Output of a DFT surrogate

ML-r2SCAN run on orthorhombic Sr₆La₂As₃P₃ [Cccm] finished: isotropic average of the lattice thermal conductivity tensor at 300 K without isotopic disorder (phonon Boltzmann equation, r2SCAN meta-GGA) = 1.38 W/m-K
ML-r2SCAN run on TiO(SeO3) [P21/c], at 300 K finished: κ_lat without phonon-isotope scattering = 2.81 W/m-K
ML-r2SCAN run on monoclinic Mg₈Cd₄Zn₄OS₁₅ [Cm], T/K = 300 finished: κ_lat without phonon-isotope scattering = 7.0 W/m-K
ML-r2SCAN+rVV10 run on monoclinic RbY₂CuSe₄ [P2₁/c], T/K = 300 finished: κ_lat without phonon-isotope scattering = 1.73 W/m-K
ML-r2SCAN+U run on monoclinic CoCl₂·6H₂O [C2/m], T/K = 300 finished: κ_lat without phonon-isotope scattering = 1.98 W/m-K
ML-r2SCAN+rVV10 run on orthorhombic In₄Se₃ [Pnnm] finished: isotropic average of the lattice thermal conductivity tensor at 300 K without isotopic disorder (phonon Boltzmann equation, r2SCAN meta-GGA) = 0.77 W/m-K
ML-r2SCAN+rVV10 run on monoclinic AgMgGaTe₃ [Cm] finished: isotropic average of the lattice thermal conductivity tensor at 300 K without isotopic disorder (phonon Boltzmann equation, r2SCAN meta-GGA) = 2.11 W/m-K
ML-r2SCAN run on monoclinic YSiF₇ [P2₁], T/K = 300 finished: κ_lat without phonon-isotope scattering = 2.27 W/m-K
ML-r2SCAN run on orthorhombic SrBa₂WN₄ [Pbca] finished: isotropic average of the lattice thermal conductivity tensor at 300 K without isotopic disorder (phonon Boltzmann equation, r2SCAN meta-GGA) = 1.19 W/m-K
ML-r2SCAN+U run on triclinic ZnV(BaO₄)F [P-1], T/K = 300 finished: κ_lat without phonon-isotope scattering = 1.39 W/m-K
ML-r2SCAN run on tetragonal HgBeSe₂ [I-42d], T/K = 300 finished: κ_lat without phonon-isotope scattering = 1.47 W/m-K
ML-r2SCAN run on trigonal BaPd(PO₄)₂ [P3m1], T/K = 300 finished: κ_lat without phonon-isotope scattering = 2.68 W/m-K
ML-r2SCAN run on monoclinic LiB₃S₅ [P2₁], temperature: 300 finished: isotropic average of the lattice thermal conductivity tensor at 300 K without isotopic disorder (phonon Boltzmann equation, r2SCAN meta-GGA) = 3.05 W/m-K
ML-r2SCAN+rVV10 run on cubic Mg₃V₂O₈ [Im-3m], temperature: 300 finished: isotropic average of the lattice thermal conductivity tensor at 300 K without isotopic disorder (phonon Boltzmann equation, r2SCAN meta-GGA) = 9.5 W/m-K
ML-r2SCAN run on tetragonal AgIn₃P₂Te₂ [P-4m2] finished: isotropic average of the lattice thermal conductivity tensor at 300 K without isotopic disorder (phonon Boltzmann equation, r2SCAN meta-GGA) = 2.26 W/m-K
ML-r2SCAN+rVV10 run on CuMg2GaSe4 [I-4], temperature: 300 finished: isotropic average of the lattice thermal conductivity tensor at 300 K without isotopic disorder (phonon Boltzmann equation, r2SCAN meta-GGA) = 6.8 W/m-K
ML-r2SCAN run on monoclinic Sn₂PoSe₃S₃ [Cm] finished: isotropic average of the lattice thermal conductivity tensor at 300 K without isotopic disorder (phonon Boltzmann equation, r2SCAN meta-GGA) = 3.3 W/m-K
ML-r2SCAN run on tetragonal AuSbO₄ [I4₁/a], T/K = 300 finished: κ_lat without phonon-isotope scattering = 9.9 W/m-K
ML-r2SCAN run on rhombohedral Zn₄TeS₃ [R3m] finished: isotropic average of the lattice thermal conductivity tensor at 300 K without isotopic disorder (phonon Boltzmann equation, r2SCAN meta-GGA) = 12.2 W/m-K
ML-r2SCAN run on orthorhombic InTaO₄ [Pbcn], T/K = 300 finished: κ_lat without phonon-isotope scattering = 9.5 W/m-K
ML-r2SCAN run on Ca3BSb3 [Pnma] finished: isotropic average of the lattice thermal conductivity tensor at 300 K without isotopic disorder (phonon Boltzmann equation, r2SCAN meta-GGA) = 1.63 W/m-K
ML-r2SCAN run on triclinic Cs₇CdCNCl₈ [P1], T/K = 300 finished: κ_lat without phonon-isotope scattering = 0.35 W/m-K
ML-r2SCAN run on orthorhombic CaAl₂HfO₆ [Pmn2₁], T/K = 300 finished: κ_lat without phonon-isotope scattering = 8.5 W/m-K
ML-r2SCAN+rVV10 run on tetragonal KAlSe₂ [I4/mcm], temperature: 300 finished: isotropic average of the lattice thermal conductivity tensor at 300 K without isotopic disorder (phonon Boltzmann equation, r2SCAN meta-GGA) = 3.4 W/m-K